Surrogate-model predictions

At the surrogate HSE06 level, Co at a site normally held by Si immediately neighbouring Ba at a site normally held by Si in 4H-SiC [P63mc] (remark: shallow levels aren't counted) shows a +2/+1 ionization level above the VBM of 0.11 eV.